Estimates, from a fitted model

Columns: ML-estimated longitudinal sound velocity [m/s]; ML-estimated volume per atom [Å³]
Na0.91Ba0.06Al1.09Si2.94O8: 6520 12.91
F2: 2489 15.15
V4Ir: 5916 13.63
Mg2Si0.44Sn0.275Sb0.275Bi0.01: 5708 23.8
KMgBr3: 3209 29.1
Sr0.92Ni4Sb7.45Sn4.55: 4262 23.2
CoMo2: 6014 13.85
Cu2Sc0.02Ge0.98Se3: 3815 21.8
SMg2: 6353 19.91
TbGeNO6: 5784 11.65
NaAgAs2Se4: 2902 24.8
Zn2SiH2Te5: 3051 27.2
SrMn1.91Cr0.09BiO6: 5460 12.06
Na2GeP2: 4396 23.2
LuNi0.99Co0.01Sb: 4458 20.0
Co4Sb7.71Sn4.29: 4323 22.5
NiTa3: 4709 16.24
Ta4.7Nb0.3Si3: 5503 15.75
Fe0.98Cu0.02: 5812 11.80
Pr2Mn3Cu9As6.94P0.06: 4377 16.13
tetragonal BaZnSi2As4 (I-4): 4432 24.1
Cd13Si6Ge8As22: 4175 23.9
PtBr2 (platinum(II) bromide): 2130 27.1
Mn3Si4: 7793 12.05